Machine-learning estimates, not calculations

[ML-predicted r2SCAN+rVV10] TaP(001) on top of Li(100): work of separation = 2.6 J/m2